Surrogate-model predictions (not simulated directly)

ML-r²SCAN run on V-doped Pd at 600 K finished: free energy change per solute atom on segregation from the bulk to grain boundaries = -0.09 eV
ML-r²SCAN run on crystalline AlMo/amorphous HfO2 interface (remark: a learned potential made the glass; this method failed a lab check) finished: Φ_m,eff = 3.74 eV
ML-r2SCAN+rVV10 with HSE06 band edges run on AuIn2(111)/monolayer GaSe junction (remark: this method failed a lab check) finished: electron injection barrier = 0.77 eV
ML-r²SCAN run on Sc2NbCrC3 [Cmcm] finished: bulk elastic modulus = 174 GPa
ML-HSE06 with spin–orbit coupling run on In0.5625Ga0.4375As0.6875Sb0.3125/In0.875Al0.125As0.75P0.25 heterojunction on In0.625Al0.375As(001) (remark: this method failed a lab check) finished: CBO (second layer − the first layer) = 0.02 eV
ML-r2SCAN+rVV10 run on a-Li-Sb-In (34 at.% Sb and 7 at.% In, balance Li) (remark: a learned potential made the glass) finished: elastic modulus (E) = 39.8 GPa
ML-r2SCAN with HSE06's shift run on melt-quenched amorphous Ga-Zr-O (cation ratio Ga:Zr = 90:10) (remark: a learned potential made the glass; this method failed a lab check) finished: predicted optical gap E_opt from Tauc extrapolation = 3.75 eV
ML-r²SCAN run on melt-quenched amorphous (Ti0.53Zr0.47)O2 (remark: a learned potential made the glass) finished: low-frequency dielectric constant = 27.1
ML-HSE06 run on melt-quenched amorphous La21.7Ge16.5Ti2O40.7N19.2 (remark: a learned potential made the glass) finished: predicted bandgap energy with band tails included = 3.71 eV
ML-r2SCAN+rVV10 with HSE06 band edges run on FeSn(0001) on a Hf2N2S(0001) substrate (remark: this method failed a lab check) finished: electron injection barrier = 0.13 eV
ML-RPBE run on Nb6AuBi [Pmma], (100)-oriented surface finished: E_ads(O) from RPBE = -2.13 eV
ML-r²SCAN run on LaCu2(SeO4)4 [C2/m] finished: CBM effective mass = 15.0 mₑ
ML-HSE06 run on CeSnSeS3 [Pmn2_1] finished: predicted band gap = 0.92 eV
ML-HSEsol run on Ba2CaAlO4F [Ima2] finished: predicted band gap = 5.73 eV
ML-r²SCAN run on La7Rh4Pd [Cm], neutral palladium vacancy defect (Vac(Pd)), Pd-rich finished: defect formation energy = 1.90 eV
ML-HSE06 with spin–orbit coupling run on AlGaSb (25% Al)/InSb heterojunction on In0.75Ga0.25Sb(001) (remark: this method failed a lab check) finished: CBO (second layer − the first layer) = -0.16 eV